# Approximate values from a learned model (not calculations)

formula & space group & system & theory & remark & (+1/0) level relative to the valence band maximum [eV] \\
\hline
cadmium diphosphide (CdP$_{2}$) & I4$_{1}$22 & oxygen dopant on a phosphorus site (O$_{\mathrm{P}}$) & ML-HSE06 & further charges may be stable & 1.26 \\
BaAg$_{2}$GeSe$_{4}$ & I222 & hydrogen in an interstitial position (H$_{\mathrm{i}}$) & ML-r²SCAN+rVV10 with HSE06 band edges & further charges may be stable & 0.08 \\